Estimates, from a fitted model

The room-temperature ML-estimated workfunction of CdSe0.95S0.05 (P63mc) comes to 5.2 eV.

The room-temperature ML-estimated workfunction of Be(BiTe₂)₂ comes to 5.2 eV.